Cu2CoSiO5 in C2/c, (110) surface, from the bulk band edges
functional: ML-r2SCAN+U
ionization energy: 6.2 eV

YTh3N5 in Cmcm, (331) surface, from the bulk band edges
functional: ML-HSE06 hybrid DFT
ionization energy: 3.5 eV

ZnH21C13I2N5 in P-1, (001) surface, from the bulk band edges
functional: ML-HSE06 hybrid DFT
ionization energy: 5.7 eV

MgZn2BeTe4(101) in I-42m, from the bulk band edges
functional: ML-r2SCAN+rVV10
ionization energy: 5.6 eV

Ag3Hg2Br7(001) in P-4, from the bulk band edges
functional: ML-HSE06 hybrid DFT
ionization energy: 7.0 eV

potassium amide(001) in Fddd, from the bulk band edges
functional: ML-HSE06 hybrid DFT
ionization energy: 4.7 eV

SrV2S5(001) in Pmmn, from the bulk band edges
functional: ML-HSE06 hybrid DFT
ionization energy: 5.1 eV

RaCO3 in Pnma, (010) surface, from the bulk band edges
functional: ML-r2SCAN meta-GGA
ionization energy: 5.3 eV

Y16Zr15GeO56(10-17) in R-3m, from the bulk band edges
functional: ML-HSE06 hybrid DFT
ionization energy: 6.9 eV

CsBaVO4 in Pnma, (001) surface, from the bulk band edges
functional: ML-r2SCAN meta-GGA
ionization energy: 4.8 eV

Y3MnInSe7(10-10) in P6_3, from the bulk band edges
functional: ML-r2SCAN meta-GGA
ionization energy: 5.5 eV

dysprosium titanate(110) in Cmc2_1, from the bulk band edges
functional: ML-r2SCAN meta-GGA
remark: 4f levels left out
ionization energy: 6.5 eV